Estimates, from a fitted model

For each compound: ML-estimated rigidity modulus [GPa]; ML-estimated ΔH_f [eV/atom]
CaSm2Al2O7: 110 -3.6
Ge0.47Si0.53Ti3C2: 130 -0.9
Tl3Pd2: 23 -0.28